Estimates for ideal, clean interfaces

According to ML-estimated r²SCAN+rVV10, Cmcm LaRh(010) on P42/mnm ZnF2(110) (remark: this method failed a lab check: work of separation) has a work of separation of 1.4 J/m2.

According to ML-estimated r²SCAN+rVV10, a film of Na₂Te (110) on Sr₂GeSe₄ (010) has a work of separation of 0.4 J/m2.

At the ML-estimated r²SCAN+rVV10 level, a film of Sr₃SnO (100) on TiAlN₂ (110) [rock salt (100)] shows a work of separation of 1 J/m2.

At the ML-estimated r²SCAN+rVV10 level, a film of tetragonal PbTiO₃ (100) on Mg₂NF (100) shows a work of separation of 1.8 J/m2.

At the ML-estimated r²SCAN+rVV10 level, a film of AuZn (100) on Re (101̄0) shows a work of separation of 3.3 J/m2.

At the ML-estimated r²SCAN+rVV10 level, I41md TaAs(103) on Fd-3m LuIr2(110) shows a work of separation of 3.2 J/m2.

At the ML-estimated r²SCAN+rVV10 level, a film of ScSi (010) on AuSn (101̄1) shows a work of separation of 2.2 J/m2.

At the ML-estimated r²SCAN+rVV10 level, a film of Al (100) on VB₂ (101̄2) shows a work of separation of 3.2 J/m2.